At the ML-r²SCAN+U and HSE06 level, CrNi6O8 (space group #225) shows an ε_s of 10.8.

At the ML-DFT-r2SCAN level, NaH (space group P63/mmc) shows an ε_s of 6.9.

At the ML-DFT-r2SCAN level, Zn2GeO4 (zinc orthogermanate) (space group #62) shows an ε_s of 6.9.

At the ML-DFT-HSE06 level, Sr2Ge7O16 (space group P-4b2) shows an ε_s of 10.1.

At the ML-DFT-r2SCAN level, GaNaB2O5 (space group #46) shows an ε_s of 6.9.

At the ML-DFT-r2SCAN level, MnMgBa3Cl6F6 (space group #166) shows an ε_s of 9.4.

At the ML-r²SCAN+U level, C6H9NO4 (space group #19) shows an ε_s of 4.13.

According to ML-DFT-r2SCAN, PbHfTiSnO6 (space group R3m) has an ε_s of 78.

According to ML-r²SCAN and r²SCAN+rVV10, Ca10Cu5I6Br4O10 (space group P-1) has an ε_s of 11.0.

According to ML-DFT-r2SCAN, AgB3O5 (space group Pna21) has an ε_s of 7.4.

At the ML-HSEsol level, InRb3Sb2 (space group #33) shows an ε_s of 11.0.

According to ML-DFT-r2SCAN, MgIn2N2 (space group P63/mmc) has an ε_s of 22.1.

At the ML-DFT-r2SCAN level, Ac2BaO4 (space group #166) shows an ε_s of 25.6.

At the ML-r²SCAN and r²SCAN+rVV10 level, Y(SeH)2Cl (space group P21/m) shows an ε_s of 8.3.

According to ML-r²SCAN and r²SCAN+rVV10, C12H12Br2CdN2O2 (space group #2) has an ε_s of 4.72.

According to ML-r²SCAN+U and HSE06, PdSiO3 (space group P21/c) has an ε_s of 6.03.

According to ML-r²SCAN and r²SCAN+rVV10, Mo2PbTl2O8 (space group #166) has an ε_s of 25.8.

According to ML-DFT-r2SCAN, Sr4As2O (space group I-42d) has an ε_s of 22.1.

According to ML-DFT-r2SCAN, Na4La3Si4BiO20 (space group #74) has an ε_s of 12.4.

According to ML-r²SCAN and r²SCAN+rVV10, ScY3Br12 (space group #188) has an ε_s of 6.46.

At the ML-r²SCAN+U and HSE06 level, PdFe3Ta3Sc4Ca3O23 (space group #15) shows an ε_s of 30.3.

At the ML-r²SCANh level, Sr2YNbO6 (strontium yttrium niobate) (space group #14) shows an ε_s of 30.2.

At the ML-PBEsol+U level, NaNiO2 (sodium nickel dioxide) (space group #33) shows an ε_s of 7.9.

At the ML-r²SCAN+U and HSE06 level, Cr2AgNa2O8 (space group #14) shows an ε_s of 7.9.